Estimates for ideal, clean interfaces

- P4/nmm LaCuOS(102) on Pbam Bi2Al4O9(010): ML-predicted r2SCAN+rVV10 work of separation 0.42 J/m²
- I4/mmm MoSi2(001) on I4_1/amd ZrSiO4(110): ML-predicted r2SCAN+rVV10 (remark: this method failed a lab check: work of separation) work of separation 1.1 J/m²
- P6/mmm YGa2(0001) on P21/c MoO2(010): ML-predicted r2SCAN+rVV10 work of separation 3 J/m²
- LiYF4(112) with a Na(110) overlayer: ML-predicted r2SCAN+rVV10 (remark: this method failed a lab check: a work of adhesion's change between two substrates) work of separation 0.4 J/m²
- I4/mcm CuAl2(211) on P4/nmm TaMoN(001): ML-predicted r2SCAN+rVV10 work of separation 1.6 J/m²
- Pbam Y4C5(110) on R-3m PdCoO2(01-15): ML-predicted r2SCAN+rVV10 work of separation 2.89 J/m²
- Pm-3m HfIr3(110) on P-3m1 Ta2C(0001): ML-predicted r2SCAN+rVV10 work of separation 6.7 J/m²
- P-3m1 PtSe2(0001) on Pm-3m LaPb3(100): ML-predicted r2SCAN+rVV10 work of separation 1.07 J/m²
- Fm-3m ScB12(111) on Fd-3m TiW(111) [bcc (111)]: ML-predicted r2SCAN+rVV10 work of separation 5.66 J/m²
- F-43m BP(110) on Fm-3m KCl(110): ML-predicted r2SCAN+rVV10 work of separation 0.42 J/m²
- Fd-3m Bi2Sn2O7(110) on Fd-3m MgSc2S4(110): ML-predicted r2SCAN+rVV10 work of separation 1.27 J/m²
- Pm-3m YbIn(111) on Fd-3m Si(100): ML-predicted r2SCAN+rVV10 (remark: this method failed a lab check: work of separation) work of separation 2.2 J/m²
- Pm-3m RuAl(110) on I4/mcm Ta2Ni(211): ML-predicted r2SCAN+rVV10 work of separation 5.22 J/m²
- I-43d Cu15Si4(110) on Fm-3m Th(110): ML-predicted r2SCAN+rVV10 work of separation 3.34 J/m²
- Pnma Pd3B(110) on R32 Ni3Se2(10-11): ML-predicted r2SCAN+rVV10 work of separation 1.86 J/m²
- R32 Ni3Se2(10-11) on P-3m1 SrMg2As2(10-11): ML-predicted r2SCAN+rVV10 (remark: this method failed a lab check: work of separation) work of separation 0.8 J/m²
- Fm-3m PbTe(111) on Pn-3m SiC2N4(111): ML-predicted r2SCAN+rVV10 work of separation 0.72 J/m²
- R-3m PtTe(0001) on Fm-3m PtIn2(111): ML-predicted r2SCAN+rVV10 work of separation 0.87 J/m²
- I-4 Ti3Ge(110) on Im-3m Li(100): ML-predicted r2SCAN+rVV10 work of separation 1.77 J/m²
- Fm-3m LaN(100) on Fd-3m Ca2Ta2O7(100): ML-predicted r2SCAN+rVV10 work of separation 1.53 J/m²
- C2/c Ta6S(100) on Fd-3m YNi2(100): ML-predicted r2SCAN+rVV10 work of separation 3.32 J/m²
- I4/mmm TiAl3(101) on Pnma Nb2C(100): ML-predicted r2SCAN+rVV10 work of separation 4.15 J/m²
- Fm-3m TiN(100) on Pm-3m TbMg(100): ML-predicted r2SCAN+rVV10 work of separation 2.05 J/m²
- Pbca ZnSb(001) on Pnma CaH2(011): ML-predicted r2SCAN+rVV10 work of separation 1.13 J/m²